Estimates, from a fitted model

For each compound: ML-estimated linear thermal expansion coefficient [10⁻⁶ K⁻¹]; ML-estimated room-temperature thermal conductivity [W/(m K)]; ML-estimated formation enthalpy [eV/atom]; ML-estimated volume per atom [Å³ per atom]
Ni₁₀As₆O₂₅: 10, 7.7, -1.4, 10.49
holmium(III) telluride (Ho₂Te₃): 12, 1.36, -1.6, 32.6
NTcO₄·3H₂O: 33, 1.39, -1.0, 10.41
Hf₀.₀₂Mo₅Zr₀.₉₈: 6.0, 58, -0.04, 16.57
Sr₀.₃₃Co₂.₆₇O₄: 10, 6.6, -1.5, 9.47
Li0.94Ti0.9Ni0.1O2: 15, 3.32, -2.9, 9.19
Al2.01SiO4.43F1.9H0.1: 7.6, 10.0, -3.5, 9.43
Co0.8Os0.2Nb3: 7.2, 16.1, -0.12, 16.34
selenium tetrafluoride (SeF₄): 36, 1.28, -1.7, 15.68
CuLa₂MnO₆ [P2₁/c]: 11, 2.77, -2.7, 11.81
Mo₀.₁W₀.₉N₀.₉₈ [Fm3̄m]: 7.3, 26.6, -0.30, 10.15
Mg0.75Fe0.25Ir2O4 [P42/mbc]: 5.7, 7.7, -1.3, 11.40
Ce₀.₉₄La₀.₀₆Sc₀.₈₈Sb: 12, 2.51, -1.0, 28.2
Co₀.₄Nb₀.₆: 9, 12.0, -0.12, 15.02
RbSrBr₃: 35, 0.82, -2.3, 37.5
CaNb2O3(AsO4)2: 6.5, 2.31, -2.4, 13.52
Ho₀.₂₅V₁.₇₅S₅ [Pmmn]: 15, 2.15, -0.9, 19.86
K8SiC6O15: 28, 1.33, -1.9, 14.77
Zn5P3Se12.025F0.99H0.01: 14, 1.06, -0.56, 24.1
CuHg₂InSe₄: 5.9, 1.37, -0.36, 26.3
K₆Mo₁₀S₃₃: 26, 2.33, -0.75, 24.7
IrMoO₄: 4.8, 9.6, -1.4, 11.03
scandium tellurate (Sc₂TeO₆): 5.4, 13.2, -2.8, 11.59
Tl₄B₉O₉: 15, 4.89, -1.7, 14.76
MnFeRh₃O₈: 7.4, 6.7, -1.3, 10.34
K8PbO6 [R-3]: 25, 1.78, -1.4, 19.73
Mg₂FeF₆: 12, 4.08, -3.4, 11.36
Tb3ClO4 [Cmcm]: 10, 3.89, -3.7, 16.54
K₂Eu₂B₂As₂O₁₁: 11, 3.44, -2.5, 13.29
Sn(WO₄)₂: -6.0, 4.47, -2.1, 17.04
Ga₀.₄₃Sb₁.₅₇Te₀.₁₅: 12, 1.30, -0.14, 29.9
TiHf0.1Zr0.9F6.5: 1.0, 2.87, -3.7, 16.75